These calculated values have been blurred a little, so none is exact.

Question: For Sb<sub>2</sub>Te(0001) on a GeS(100) substrate (remark: this method failed a lab check: a barrier's change between two metals on one substrate), what is the hole barrier in approximate r2SCAN+rVV10 with HSE06 band edges? Answer: about 0.2 eV.
Method: approximate r2SCAN+rVV10 with HSE06 band edges; property: electron barrier; structure: Au(111) on GeO2(100) (rutile structure); value: -0.01 eV.
With exchange and correlation described by approximate r2SCAN+rVV10 with HSE06 band edges, the valence offset (film less substrate) for a film of cubic HfO<sub>2</sub>(111) on YPO<sub>4</sub>(100) is 0.82 eV.
For Te_N at the AlN/GaN(0001) interface (2.85×10¹⁴ cm⁻²), we find the approximate HSE06 hybrid DFT segregation energy (from the interior of AlN) to be about -1.16 eV.
Within the approximate r2SCAN meta-GGA approximation, the segregation energy (from the interior of Si0.5Ge0.5) for Si<sub>0.5</sub>Ge<sub>0.5</sub> on Ge(001) with a substitutional P impurity (Ge or Si site) at the interface (1.55×10¹⁴ cm⁻²) (remark: the alloy is an ordered stand-in) takes the value about 0.0 eV.
In the approximate HSE06 + SOC description of the interface of CdTe with CdTe<sub>0.625</sub>Se<sub>0.375</sub>, pseudomorphic on CdTe(001), the electron barrier from the first layer into the second is -0.25 eV.
Next is a complex of nitrogen on the boron site and nitrogen on the boron site in hexagonal BN (remark: the host may rearrange around N_B–N_B(-1); the host may rearrange around N_B(-1)), where approximate HSE06 hybrid DFT puts the binding energy (positive if they attract) (N_B(-1) + N_B(0) → N_B–N_B(-1)) at about 0.4 eV.
The predicted conduction band offset (InAs less GaSb) for the interface of InAs on GaSb(001), using approximate r2SCAN meta-GGA, is -0.82 eV.
As for Be on Ga's site next to Te on As's site in zinc-blende GaAs (F-43m), the binding energy (positive if they attract) (between neutral defects) with approximate HSE06 hybrid DFT comes out at about 1.6 eV.
For aluminum sitting on gallium or indium sites where the In<sub>0.25</sub>Ga<sub>0.75</sub>As layer meets the underlying GaAs(001) (0.78×10¹⁴ cm⁻²), the approximate r2SCAN meta-GGA segregation energy (from the interior of GaAs) is -0.1 eV.
For the binding energy (positive if they attract) (between neutral defects) for Al on Si's site next to N on O's site in ZrSiO4 (I41/amd), the approximate HSE06 hybrid DFT value is about 1.0 eV.
Approximate r2SCAN meta-GGA | Mn migration by the interstitial mechanism in HfSiO4 (I41/amd, zircon-type, charge +3, unpaired electrons: 4) | upper bound on the migration barrier (in all three dimensions) | 1.87 eV
According to approximate r2SCAN+rVV10 with HSE06 band edges, the valence offset (film less substrate) for a film of AlInP<sub>2</sub>(001) [zincblende (100)] on Pb<sub>2</sub>ZrTiO<sub>6</sub>(110) [perovskite (100)] equals 0.17 eV.
Result for N on O's site next to Zn on Ga's site in β-Ga2O3 (C2/m) (remark: the host may rearrange around N_O–Zn_Ga(+4)), approximate r2SCAN meta-GGA level, transition level above valence band (+4/+3): -0.2 eV.
The table lists the approximate HSE06 + SOC hole barrier from the first layer into the second for GaSb/GaAs0.125Sb0.875 on InAs(001) as about 0.00 eV.
In approximate r2SCAN+rVV10 with HSE06 band edges, the valence offset (film less substrate) associated with a film of Ag<sub>3</sub>PS<sub>4</sub>(010) on CaCN<sub>2</sub>(11-20) is about 0.92 eV.
What does approximate r2SCAN+rVV10 give for the work of separation of the RuAl(110)–Sn-terminated 211 MAX-type Zr<sub>2</sub>SnC(0001) interface? 3.33 J/m².
Method: approximate HSE06 hybrid DFT; property: energy relative to the main interface site (in place of Si, in the third atomic layer of Si); structure: Sb substituting for Ge or Si at the Ge/Si(001) heterointerface (1.69×10¹⁴ cm⁻²); value: about 0.06 eV.
